| crystal | method | interface energy [J/m²] |
|---|---|---|
| NiSb/Ga2AsP(110) | ML-r²SCAN | 0.89 |
| Pt on BeTe(110) | ML-r²SCAN | -0.44 |
| PdCu/H-terminated diamond(100) | ML-r²SCAN | 1.60 |
| MgB2 on Si(110), with segregated W | ML-r²SCAN | 0.87 |
| Ni3Si/3C-SiC(100) | ML-r²SCAN | 1.68 |
| Ni3Si/AlGaSb2(001) | ML-r²SCAN | 1.01 |
| TiCr2/O-terminated diamond(100) | ML-r²SCAN | -4.85 |
| VIr3/AlGaN2(0001) | ML-r²SCAN | 1.95 |
| NbIr/AlP(110) | ML-r²SCAN | 0.93 |
| Ni2P on Ga2AsSb(001) | ML-r²SCAN | 0.77 |
| Y5Sn3 on ZnSe(001) | ML-r²SCAN | -1.35 |
| Ti3Pd5 on ZnSe(001) | ML-r²SCAN | 0.45 |
| TaN/GaN(10-10) | ML-r²SCAN | -0.83 |
| Ti2Pd3 on CdSe(10-10) | ML-r²SCAN | 0.25 |
| CuAl2/SiGe(110) | ML-r²SCAN | 1.00 |
| FeNi/Si(100) | ML-r²SCAN | 1.19 |
| Ti2AlC on CdZnTe2(001) | ML-r²SCAN | -0.16 |
| HfAl3/AlGaAs2(001) | ML-r²SCAN | 0.93 |
| Yb/CdS(10-10) | ML-r²SCAN | -4.62 |
| ScNiSi on Si(111) | ML-r²SCAN | 0.68 |
| YCu2/GaP(100) | ML-r²SCAN | -0.95 |
| TaB2/ZnO(000-1) | ML-r²SCAN | -1.10 |
| CaAg/Ge(110) | ML-r²SCAN | -0.48 |
| MoPt2Si3/AlGaN2(000-1) | ML-r²SCAN | 1.27 |